Surrogate-model predictions

Crystal  Symmetry  System  Method  Remark  Result
ZrHfO4  Pc  nearest-neighbor Sb_Zr–Sc_Hf pair, modeled as an ordered alloy  surrogate HSE06 hybrid DFT  shallow levels aren't counted  E(+1/0) - E_VBM 0.56 eV
orthorhombic YF3  Pnma  diffusion of interstitial Au, 1- charge state  ML-HSE06 hybrid DFT  -  migration barrier 0.94 eV
diamond cubic Si  Fd-3m  interstitial Cl next to interstitial Li  ML-HSE06 hybrid DFT  shallow levels aren't counted  E(+1/0) - E_VBM 0.82 eV
zinc-blende GaAs  F-43m  diffusion of interstitial Pd, 1+ charge state  surrogate r2SCAN meta-GGA  -  migration barrier 0.22 eV
rutile SnO2  P42/mnm  Cl on O's site next to a vacancy of Sn  ML-predicted HSE06 hybrid DFT  -  E_bind for Cl_O• + V_Sn′ -> (Cl_O–V_Sn)× (positive = bound) 2.79 eV
Si2N2O  Cmc21  N on O's site next to Y on Si's site  ML-HSE06 hybrid DFT  -  E_bind for N_O× + Y_Si• -> (N_O–Y_Si)• (positive = bound) 1.55 eV
ferroelectric orthorhombic HfO2  -  nearest-neighbor In_Hf–N_i pair  ML-estimated HSE06 hybrid DFT  -  E_bind for In_Hf′ + N_i••• -> (In_Hf–N_i)•• (positive = bound) 1.07 eV
alpha-Al2O3  R-3c  nearest-neighbor Ca_Al–Co_i pair  surrogate HSE06 hybrid DFT  -  E_bind for Fermi energy at the valence band edge (positive = bound) -0.18 eV